Estimated by a model fitted to DFT

1. HfZrO4 in Pc, nearest-neighbor pair of a missing Hf atom and a La_Hf substitution, an ordered alloy: ML-predicted HSE06 (remark: shallow levels aren't counted) (-3/-5) level measured from the valence band maximum 2.25 eV
2. IGZO in P2/m, pair made of the vanadium interstitial and Sc on the Ga site, long-range-ordered alloy: ML-predicted HSE06 binding energy E_b (positive means attraction) for neutral pair from neutral constituents 0.27 eV
3. 4H-SiC, complex of substitutional Sc on the Si site and a single Bi atom replacing C at nearest-neighbour separation: ML-estimated HSE06 binding energy, neutral complex from neutral partners 3.15 eV
4. TaN in P-6m2, vacancy-mediated H diffusion, WC-type, on Ta's site, paired with a vacancy of Ta: ML-estimated r2SCAN migration barrier 2.88 eV
5. monoclinic HfO2, 1NN complex of the Sr-on-Hf substitution with As on the O sublattice: ML-HSE06 (remark: shallow levels aren't counted) thermodynamic charge transition level (+3/+1) from the valence band 2.25 eV
6. Al2O3 in R-3c, diffusing N interstitials [+1], corundum: ML-predicted r2SCAN energy barrier for diffusion (excluding formation) 2.1 eV
7. diamond cubic Si, nearest-neighbor pair of a nitrogen atom at an interstitial site and substitutional palladium on the silicon sublattice: ML-predicted HSE06 binding energy (positive if they attract) (Pd_Si(0) + N_i(+1) → Pd_Si–N_i(+1)) 1.28 eV
8. alpha-quartz SiO2 in P3221, complex of a B_Si substitution and a Cd_Si substitution: ML-predicted HSE06 (remark: shallow levels aren't counted) transition level above valence band (-1/-2) 3.16 eV
9. cubic BAs, substitutional La on the B site next to H at an interstitial site: ML-HSE06 (remark: shallow levels aren't counted) transition level above valence band (+1/-1) 1 eV
10. germanium, vacancy-mediated Nb_Ge (V_Ge partner) in charge state 0: estimated r2SCAN kinetic barrier to long-range diffusion 1.45 eV
11. bixbyite In2O3, first-neighbour pair formed by the In monovacancy and a vacant In site: surrogate HSE06 binding energy associated with v_In(-1) + v_In(0) → v_In–v_In(-1) 1.48 eV
12. zinc-blende CdTe in F-43m, nearest-neighbor pair of Hf at a Cd site and substitutional Cl on the Te sublattice: ML-estimated HSE06 neutral binding energy 0.44 eV
13. fluorite CaF2, vacancy-mediated Ge_Ca (V_Ca partner) [0]: ML-HSE06 migration barrier 2 eV
14. rhombohedral LiTaO3, Hf_int with charge +2: estimated HSE06 rate-limiting migration barrier 2.03 eV
15. zinc-blende ZnSe, 1NN complex of P substituting for Se with a single Al atom replacing Zn: surrogate HSE06 neutral complex dissociation energy 2.99 eV
16. C, Cr_C–V_C pair [+1], diamond-cubic: surrogate r2SCAN energy barrier for diffusion (excluding formation) 7.37 eV